compound; method; remark; result
KTa0.25Nb0.75O3–CaHf0.75Ti0.25O3 heterointerface on Sr0.5Pb0.5TiO3(001); an ML model of a dielectric-dependent hybrid + spin-orbit coupling; this method failed a lab check; conduction-band edge of CaHf0.75Ti0.25O3 above that of KTa0.25Nb0.75O3 1.84 eV
LaGa0.75Sc0.25O3–Ba0.5Ca0.5Zr0.25Hf0.75O3 heterointerface on KTa0.25Nb0.75O3(001); an ML model of a dielectric-dependent hybrid + spin-orbit coupling; this method failed a lab check; conduction-band edge of Ba0.5Ca0.5Zr0.25Hf0.75O3 above that of LaGa0.75Sc0.25O3 -0.94 eV
Ba0.5Pb0.5Hf0.25Sn0.75O3–SrZrO3 heterointerface on KNbO3(001); an ML model of a dielectric-dependent hybrid + spin-orbit coupling; this method failed a lab check; conduction-band edge of SrZrO3 above that of Ba0.5Pb0.5Hf0.25Sn0.75O3 1.16 eV
BaSn0.5Ti0.5O3/YGa0.75Lu0.25O3 on SrHf0.25Ti0.75O3(001); an ML model of a dielectric-dependent hybrid + spin-orbit coupling; this method failed a lab check; conduction-band edge of YGa0.75Lu0.25O3 above that of BaSn0.5Ti0.5O3 1.41 eV
PbTiO3–BaTiO3 heterointerface on SrTiO3(001); an ML model of a dielectric-dependent hybrid + spin-orbit coupling; this method failed a lab check; conduction-band edge of BaTiO3 above that of PbTiO3 -0.05 eV
β-AlGaO3–β-Al0.75Ga1.25O3 heterointerface on β-Ga2O3(001); an ML model of a dielectric-dependent hybrid + spin-orbit coupling; this method failed a lab check; conduction-band edge of β-Al0.75Ga1.25O3 above that of β-AlGaO3 -0.27 eV
β-Al0.25Ga1.75O3–β-Al0.75In0.5Ga0.75O3 heterointerface on β-Al0.5In0.25Ga1.25O3(001); an ML model of a dielectric-dependent hybrid + spin-orbit coupling; this method failed a lab check; conduction-band edge of β-Al0.75In0.5Ga0.75O3 above that of β-Al0.25Ga1.75O3 -0.09 eV
CaSnO3–PbTi0.25Ge0.75O3 heterointerface on SrTiO3(001); an ML model of a dielectric-dependent hybrid + spin-orbit coupling; this method failed a lab check; conduction-band edge of PbTi0.25Ge0.75O3 above that of CaSnO3 -0.84 eV